Properties predicted by machine learning for possibly hypothetical materials (not calculations):

Task: estimate the ML-HSE06 + SOC result for the GaAsSb (Sb fraction 0.8125)/InAsP (P fraction 0.5) heterojunction on AlSb(001) (remark: this method failed a lab check).
Answer: CBO (InAs0.5P0.5 − GaAs0.1875Sb0.8125) -0.35 eV

Task: estimate the ML-HSE06 + SOC result for the In0.25Al0.625Ga0.125N/AlGaN (Al fraction 0.25) heterojunction on GaN(10−10) (remark: this method failed a lab check).
Answer: CBO (Al0.25Ga0.75N − In0.25Al0.625Ga0.125N) 0.27 eV